Crystal	Symmetry	Case	Method	Remark	Result
AsBSi2	Pna2_1	-	ML-HSE06 hybrid DFT	-	estimated band gap 0.79 eV
Pd	-	dilute limit of Ag doping	ML-r2SCAN meta-GGA	-	enthalpy of solution from the pure element -0.01 eV
FeO4V	P2/c	neutral vacancy on the oxygen sublattice, O-rich	ML-r2SCAN meta-GGA	-	defect formation energy 2.76 eV
AuCr gate on amorphous Al2O3, interfacial oxygen 7 nm⁻²	-	-	ML-r2SCAN meta-GGA	a learned potential made the glass	rigid work of separation 2.16 J/m^2
In5S12Sb3	C2/m	vacancy on the antimony sublattice, in the growth that favours it most	ML-r2SCAN with HSE06 band edges	further charges may be stable	defect formation energy E^f for a mid-gap Fermi level 0.76 eV
Ga6NiRu5	Immm	-	ML-r2SCAN meta-GGA	-	plasma frequency 4.96 eV
BeCa2CrN4	Pmmn	-	ML-HSE06 hybrid DFT	-	estimated band gap 1.88 eV
GaNaSe2	I4/mcm	-	ML-r2SCAN meta-GGA	-	hole effective mass mp* 0.81 mₑ
Sc4WN4	I4/m	(001) surface	ML-r2SCAN meta-GGA	-	WF 2.85 eV
Cr3FeGe4 (0001)	R3	-	an ML model of the study of adsorption in HSE06 (starting from r2SCAN's structures)	-	E_ads(H) from HSE06 -0.25 eV
amorphous ErScO3 deposited on Si	-	-	ML-r2SCAN with hybrid band edges	a learned potential made the glass; this method failed a lab check; 4f levels left out	conduction band offset (insulator relative to the semiconductor) 1.68 eV
PdPtS2	Pmmm	antimony incorporated on the platinum sublattice	ML-HSE06 hybrid DFT	further charges may be stable	acceptor ionization energy (0/-) 1.15 eV